Estimates for ideal, clean interfaces

According to estimated r2SCAN+rVV10, a film of Mg2V2O7 (001) on SrMg2Bi2 (0001) has a work of interfacial separation of 0.84 J/m^2. According to estimated r2SCAN+rVV10, Ce (001)/tetragonal zirconia-type ZrO2 (001) (remark: this method failed a lab check: a work of adhesion's change between two substrates) has a work of separation (WoS) of 1.89 J/m^2. At the estimated r2SCAN+rVV10 level, Fm-3m Pb(111) on Pnnm RuAs2(010) (remark: this method failed a lab check: work of separation) shows a work of interfacial separation of 1.25 J/m^2. According to estimated r2SCAN+rVV10, a film of Nb3Sn (110) on Cu2ZnSnS4 (001) (remark: this method failed a lab check: work of separation) has a work of interfacial separation of 3.66 J/m^2. According to estimated r2SCAN+rVV10, a film of MnPt (110) on Na2O (110) (remark: this method failed a lab check: work of separation) has a work of interfacial separation of 1.88 J/m^2. At the estimated r2SCAN+rVV10 level, a film of Ir (110) on IrSb3 (110) (remark: this method failed a lab check: work of separation) shows a work of interfacial separation of 3.32 J/m^2. According to estimated r2SCAN+rVV10, a film of Ge (110) on CaNb2O4 (100) has a work of interfacial separation of 1.34 J/m^2. According to estimated r2SCAN+rVV10, Co(0001) on MgF2(101) (rutile structure) (remark: this method failed a lab check: a work of adhesion's change between two substrates) has a work of separation (WoS) of 0.56 J/m^2. According to estimated r2SCAN+rVV10, P63/mcm Sc5Si3(0001) on Fm-3m Ca(111) has a work of interfacial separation of 1.7 J/m^2. At the estimated r2SCAN+rVV10 level, a film of Mo2N (001) on La2O2Se (0001) (remark: this method failed a lab check: work of separation) shows a work of interfacial separation of 1.27 J/m^2. According to estimated r2SCAN+rVV10, P4/mcc TaTe4(100) on P6/mmm YSi2(11-20) has a work of interfacial separation of 0.65 J/m^2. At the estimated r2SCAN+rVV10 level, a film of BaSrTi2O6 (110) [perovskite (100)] on orthorhombic SrZrO3 (010) shows a work of interfacial separation of 3.07 J/m^2. According to estimated r2SCAN+rVV10, a film of HfIr3 (111) on BiTaO4 (010) (remark: this method failed a lab check: work of separation) has a work of interfacial separation of 1.51 J/m^2. At the estimated r2SCAN+rVV10 level, a film of hexagonal Co (0001) on NbRh3 (100) shows a work of interfacial separation of 4.88 J/m^2. According to estimated r2SCAN+rVV10, a film of NiSb2 (010) on Ni3P (110) has a work of interfacial separation of 1.68 J/m^2. According to estimated r2SCAN+rVV10, a film of CuS2 (110) on MnGa (001) has a work of interfacial separation of 3.52 J/m^2.